Please note that all values here are machine-learned estimates of the indicated method's results, not actual calculations or measurements. Some random noise has been added.

Going by estimated HSE06, the pair binding energy (neutral charge states, negative if unbound) for a pair of adjacent defects in Si comprising a substitutional In atom and an extra Pd atom between lattice sites should be about 1.5 eV.
For a system consisting of one B atom in an interstitial position bound to a vacancy with three Zn on neighbouring lattice sites in germanium (remark: all defects neutral), the estimated HSE06 binding energy of the added interstitial is 2.77 eV.
Question: For Al at an interstitial site attached to a vacancy with four Sb on neighbouring lattice sites in silicon (remark: all defects neutral), what is the interstitial trapping energy in estimated HSE06? Answer: about 3.2 eV.
Question: For the defect in Ge made by adding Cl at an interstitial site to the Se3V complex, what is the incremental binding energy (separate cluster and interstitial minus the combined complex, all neutral) in estimated HSE06? Answer: about 2.8 eV.
Based on estimated HSE06, the neutral-pair binding energy (positive when the pair is more stable than its separate neutral parts) for interstitial Li and one vanadium atom in an interstitial position on neighbouring sites in SiGe, ordered as zinc blende (the real alloy is random) is estimated at 0.99 eV.
Based on estimated HSE06, the interstitial detachment energy (cost of moving the added interstitial far from the cluster, all species neutral) for Si (Fd-3m) containing a single Cu interstitial attached to a vacancy whose nearest neighbours include three B is estimated at about 2.74 eV.
As for a dopant-vacancy complex of composition Zn2V in Ge (Fd-3m) after capturing O at an interstitial site (remark: all defects neutral), the interstitial-to-cluster binding energy with estimated HSE06 comes out at 2.6 eV.
In estimated HSE06, the binding energy (drop in energy from two distant neutral defects to one neutral pair) associated with substitutional H on the Ge site and the Nb interstitial in adjacent positions in the Ge lattice is 2.5 eV.
Question: For one Ni atom in an interstitial position next to interstitial vanadium in silicon, what is the association energy (energy released on pairing, with all species neutral) in estimated HSE06? Answer: 1.3 eV.
The value we adopt for the estimated HSE06 vacancy-dopant cluster binding energy (amount by which the neutral cluster lies below all its isolated neutral parts) of a single B3GaV defect in Ge (Fd-3m) is 0.7 eV.
With estimated HSE06, the binding energy (energy released when two neutral defects form a neutral pair) for C at a site normally held by Ge paired with one Ni atom in an interstitial position at nearest-neighbour distance in SiGe, ordered as zinc blende (the real alloy is random) is 0.26 eV.
Entry for the Nb interstitial and one Pd atom in an interstitial position on neighbouring sites in silicon: estimated HSE06 neutral-state binding energy = 1.31 eV.
Estimated HSE06 neutral binding energy (referenced to the two isolated neutral defects, positive if pairing is favoured) for the Ag_Ge substitutional defect in the first coordination shell of Cr at an interstitial site in SiGe (F-43m): 1.8 eV.
Property: pair binding strength (energy by which the neutral pair lies below its separate neutral constituents); system: an extra Li atom between lattice sites in the first coordination shell of the Ta_Ge substitutional defect in SiGe, ordered as zinc blende (the real alloy is random); estimated HSE06 value: about 0.77 eV.
